Learned estimates of DFT results for known or invented materials (not calculations)

YScNi (I4/mmm, No. 139) | ML-PBEsol | maximum magnetic moment on an individual atom 0.112 Bohr magnetons